Predictions of a model fitted to DFT.

formula & symmetry & system & theory & remark & ionisation energy [eV] \\
\hline
InYCa$_3$S$_6$ (05$\bar{5}$4) & R$\bar{3}$c & from the bulk band edges & ML-r2SCAN+rVV10 & - & 5.71 \\
Zn$_2$Y$_8$Ge$_4$S$_3$O$_{19}$ (100) & C2 & from the bulk band edges & ML-r2SCAN meta-GGA & - & 5.82 \\
sodium oxide (Na$_2$O) & Pnma & (001) surface plane, from the bulk band edges & ML-HSE06 hybrid DFT & - & 3.23 \\
ErAuS$_2$ (0001) & R$\bar{3}$m & from the bulk band edges & ML-HSE06 hybrid DFT & 4f levels left out & 5.88 \\
Ca$_6$Sb$_3$N (10$\bar{1}$) & P2$_1$/c & from the bulk band edges & ML-HSE06 hybrid DFT & - & 3.25 \\
Ag$_3$LiTe$_2$ (010) & C2/m & from the bulk band edges & ML-r2SCAN+rVV10 & - & 4.97 \\
Cs$_5$YBa$_2$S$_6$ (10$\bar{1}$) & C2/m & from the bulk band edges & ML-r2SCAN meta-GGA & - & 3.63 \\
Sr2BN2I & P21/m & (001) surface, from the bulk band edges & ML-HSE06 hybrid DFT & - & 5.27 \\